Surrogate-model predictions

[surrogate r²SCAN+rVV10] Fm-3m Ir(110) on I4/mcm CuAl2(211): work per unit area to separate the interface into two free surfaces = 5.4 J/m2
[surrogate r²SCAN+rVV10] I4/mmm TiAl3(001) on P-62m TaN(10-11): work per unit area to separate the interface into two free surfaces = 3.6 J/m2